Estimates only: a machine-learned model predicted what each named method would give, and no value below is a calculation or measurement. Some random noise has been added.

We report the ML-r2SCAN+rVV10 work of separation after relaxation for an interface holding 2.9e14 atoms/cm² of Mg between Ni(111) and Ta-ended TaN(0001) (ε-TaN structure) (remark: this method has passed no lab check, and failed one on pairs that react) as about 4.39 J/m².
The table lists the ML-r2SCAN bulk-to-interface segregation energy for Sb on a host lattice site at the interface that Si(001) forms with Lu5Si3 (remark: an idealized interface) as -1.1 eV.
The ML-HSE06 result for the capture energy (drop in energy on adding one neutral interstitial to the neutral cluster) of a single Ag interstitial bound to a complex of one vacancy and four Sn on adjoining lattice sites in silicon is 1.6 eV.
Note that the ML-HSE06 neutral-interstitial binding energy for the Cr interstitial held at a vacancy whose nearest neighbours include two P in germanium is about 3.48 eV.
[ML-r2SCAN] The interfacial work of separation (both surfaces relaxed, impurity retained by the one that binds it more strongly) for Pd(001) on rock salt-type TiN(001) with 4.2e14 atoms/cm² of H where the two meet (remark: not checked against measurements) is 1.7 J/m2.
According to ML-HSE06, the complex binding energy (sum of the two neutral formation energies minus that of the neutral pair) for a pair of adjacent defects in quartz-type GeO2 comprising Zn on the Ge sublattice and Cl substituting for O equals 5.6 eV.
The work of separation (relaxed separated slabs minus the joined interface, per unit area, with the impurity on its preferred side) that ML-r2SCAN+rVV10 assigns to the Sb(0001)/fluorite-type CoSi2(111) junction incorporating 2.7 Cr atoms per square nanometre (remark: this method has passed no lab check, and failed one on pairs that react) is 1.43 J/m².
If you need the work of separation for CuZn(110) on CuAl2-type Ni2B(101) with S at an areal density of 6.3 nm^-2 where the two meet (remark: this method has passed no lab check, and failed one on pairs that react), ML-r2SCAN+rVV10 gives 1.2 J/m².
At the ML-r2SCAN+rVV10 level, the work of separation (relaxed separated slabs minus the joined interface, per unit area, with the impurity on its preferred side) for Au(111) on Mo-ended Mo3Si(001) (A15 structure) with N at a coverage of 0.40 ML between them (remark: this method has passed no lab check, and failed one on pairs that react) is 1.8 J/m².
With exchange and correlation described by ML-r2SCAN+rVV10, the relaxed work of adhesion for a film of AgMg(110) on orthorhombic perovskite-type LaScO3(100) with an amount of Cl equivalent to 0.42 ML at the interface (remark: this method failed a lab check: a work of adhesion's change between two substrates) is about 0.9 J/m2.
Going by ML-r2SCAN+rVV10, the relaxed interfacial work of separation for TiN(001)/TiSi-ended Mn5Si3-type Ti5Si3(0001) with F at a dose of 7.7e14 cm^-2 between film and substrate (remark: this method has passed no lab check, and failed one on pairs that react) should be about 1.1 J/m².
For the nearest-neighbour pair of the C adatom and C at a site normally held by Mo in monolayer MoS2, the binding energy (energy released when two neutral defects form a neutral pair) at the ML-HSE06 level of theory is about 3.3 eV.
For a defect pair in zinc-blende BAs with one Cu atom in place of a host B atom next to the H-on-As substitution, the pair binding energy (neutral charge states, negative if unbound) at the ML-HSE06 level of theory is 1.79 eV.
The impurity-modified work of separation that ML-r2SCAN assigns to the Ag(001)/tugarinovite-type WO2(111) junction incorporating 0.23 ML of F (remark: not checked against measurements) is 0.58 J/m2.
In the ML-r2SCAN description of the Nb_i defect located at the Ge(001)/Mo2N boundary (remark: an idealized interface), the dopant segregation energy (best interface site relative to the semiconductor interior, negative if the interface is preferred) is about -2.7 eV.
For a single Sb atom replacing Si sitting between the amorphous Sn0.6Zn0.4O1.6 film and the Si(001) surface (remark: an idealized interface; a learned potential made the glass), ML-r2SCAN gives the interfacial dopant segregation energy as -1.18 eV.
